Values estimated by a neural network for materials that may not exist (not first-principles results)

Ac on Sr's site in Sr2TaN3 in C2/c (in the growth that favours it most) was studied in ML-r2SCAN with HSE06 band edges (remark: further charges may be stable), where its formation energy (EF = Eg/2) equals -0.6 eV.

Ga3Zn8Y9Sr3Ba in P3m1, trigonal was studied in ML-DFT (r2SCAN), where its compression modulus equals 44 GPa.

Within ML-DFT (r2SCAN), Fe16Ta6Si7(111) surface in Fm-3m, cubic is found to have a surface energy γ of 2.5 J m⁻².

Within ML-r2SCAN+rVV10, glassy Ge–P–Te–Se (26 at.% Ge, 11 at.% P, 14 at.% Te and 49 at.% Se) (remark: a learned potential made the glass) is found to have a formation energy per atom (E_form) of -0.1 eV atom⁻¹.

Within ML-hybrid DFT (HSE06), MnFr2H5(110) surface in I4mm, tetragonal (from the bulk band edges) is found to have a VBM depth below vacuum of 3.5 eV.

C13H14FNbO6 in P-1 was studied in ML-r2SCAN+rVV10, where its hole effective mass equals 10 m_0.

an Al0.5Ga0.5As0.25Sb0.75/In0.875Ga0.125As0.875Sb0.125 heterostructure, coherently strained to (110)-oriented GaSb was studied in ML-HSE06 + SOC (remark: this method failed a lab check), where its valence-band offset (Al0.5Ga0.5As0.25Sb0.75 minus In0.875Ga0.125As0.875Sb0.125) equals 0.2 eV.

In3Zr in Pm-3m, cubic was studied in ML-r2SCAN+rVV10, where its modulus of rigidity (G) equals 25 GPa.